Output of a DFT surrogate for possibly hypothetical materials.

| formula | space group | case | functional | remark | charge-state transition level (+1/0) referenced to the VBM [eV] |
|---|---|---|---|---|---|
| Mo₂O₇Sr | #15 | V_O | ML-r2SCAN with HSE06 band edges | further charges may be stable | 3.83 |
| Au₃Bi₄Y₃ | #220 | Auᵢ | ML-HSE06 | further charges may be stable | 0.76 |
| BFO₃Sr₂ | #62 | V_O | ML-DD-RSH-CAM | further charges may be stable | 5.02 |
| CeO₂ | #225 | F_O | ML-r2SCAN with HSE06 band edges | further charges may be stable | 3.05 |